Machine-learning estimates, not calculations

Within ML-hybrid DFT (HSE06), the (Li$_{i}$ + O$_{i}$) complex in monoclinic hafnia is found to have an E$_{b}$ for Li$_{i}^{1+}$ + O$_{i}^{2-}$ -> (Li$_{i}$–O$_{i}$)$^{1-}$ (> 0 is attractive) of 0.98 eV.
Within surrogate hybrid DFT (HSE06), the (F$_{N}$ + La$_{Ga}$) complex in gallium nitride is found to have an E$_{b}$ for F$_{N}^{2+}$ + La$_{Ga}^{0}$ -> (F$_{N}$–La$_{Ga}$)$^{2+}$ (> 0 is attractive) of 0.74 eV.
The (B$_{Si}$ + Sn$_{C}$) complex in 4H-silicon carbide in #186 was studied in ML-estimated hybrid DFT (HSE06) (remark: shallow levels aren't counted), where its E(1+/0) - E$_{VBM}$ equals 0.95 eV.